Estimates from a network trained on simulations for real and hypothetical materials (not simulated directly).

wurtz-kesterite ZnLi2GeSe4 / ML-r²SCAN / electron effective mass m* 0.84 m₀
MgSnSb2 (magnesium tin antimonide) [I-42d, #122], In_Sn defect / ML-r²SCAN+rVV10 with HSE06 band edges (remark: further charges may be stable) / trap level E_t − E_v (0/-) 0.00 eV
Al2GeO5 [C2/m, #12], (10-1) slab / ML-r²SCAN / IP 7.51 eV
junction between β-(AlxGa1−x)2O3 (x = 0.625) and β-AlxIn1−xGaO3 (x = 0.5), (−201) orientation, at the in-plane lattice constant of β-AlGaO3 / an ML model of a dielectric-dependent hybrid + spin-orbit coupling (remark: this method failed a lab check) / valence band lineup (β-Al1.25Ga0.75O3 measured from β-Al0.5In0.5GaO3) -0.78 eV
Cr5MnIr6 [Immm], (011) surface / ML-r²SCAN / OH adsorption energy (r2SCAN) -1.16 eV
CuRuF6 (copper ruthenium fluoride) [R-3, #148] / ML-r²SCAN / compression modulus 33.8 GPa
intermetallic Zn2InSn21 [P-43m, #215], (100) slab / ML-r²SCAN / WF 4.37 eV
AlPaO4 [P2/c], (111) surface / ML-r²SCAN / IP 6.89 eV
GaAlAs2 [R3m], Al and Ga on each other's sites, charge: 0 / ML-r²SCAN+rVV10 / antisite pair formation energy (nearby sites) -0.04 eV
HgCu2GeS4 [I-42m, #121], (001) slab, from the bulk band edges / ML-r²SCAN / IP 4.91 eV
NbIr on diamond(110) / ML-r²SCAN with HSE06 band edges (remark: this method failed a lab check) / n-type barrier height 4.31 eV
GeCF [P-3m1, #164] / ML-r²SCAN+rVV10 / predicted VBM–CBM gap 1.64 eV
amorphous SiO2 with an Al3Sn overlayer / ML-r²SCAN (remark: a learned potential made the glass; this method failed a lab check) / eWF 4.04 eV
amorphous SiO2/HfO2 with an oxide layer of 75% Pm and 25% Sn / ML-r²SCAN (remark: a learned potential made the glass; this method failed a lab check; the HfO2 is largely crystalline) / ΔV_th -0.437 V
ZnHfWO6 (zinc hafnium tungsten oxide) [P-42_1m, #113], (101) slab / ML-r²SCAN / surface energy γ 1.03 J/m2
Ga2Si2O7 [P2_1/c, #14], (100) slab, from the bulk band edges / ML-r²SCAN / IP 9.14 eV